MnAgO<sub>4</sub> (Cmmm) by ML-r²SCAN+U -> ħω_p,min 1.76 eV
CaCuSn (P6<sub>3</sub>mc) by ML-r2SCAN -> ħω_p,min 3.47 eV
Fe2Ru (I4/mmm) by ML-r2SCAN -> ħω_p,min 4.29 eV
Co<sub>3</sub>Pt<sub>2</sub> (I4/mmm) by ML-r2SCAN -> ħω_p,min 5.70 eV
BaNi<sub>2</sub>Cu (Pmmn) by ML-r2SCAN -> ħω_p,min 1.57 eV
Sr<sub>2</sub>RuPtO<sub>6</sub> (I4/m) by ML-r²SCAN+U -> ħω_p,min 1.26 eV
HfNi6Sn4 (P-6m2) by ML-r2SCAN -> ħω_p,min 2.87 eV
Sr<sub>2</sub>InIrO<sub>6</sub> double perovskite by ML-r2SCAN -> ħω_p,min 0.75 eV
Ba2Sr3Si4 (P21/c) by ML-r2SCAN -> ħω_p,min 0.91 eV
ZrNiCuAl (P-3m1) by ML-r2SCAN -> ħω_p,min 2.34 eV
Be₃AgTe₄ (Imm2, no. 44) by ML-r²SCAN+rVV10 -> ħω_p,min 1.69 eV
Y<sub>3</sub>RhP (Pnma) by ML-r²SCAN+rVV10 -> ħω_p,min 1.25 eV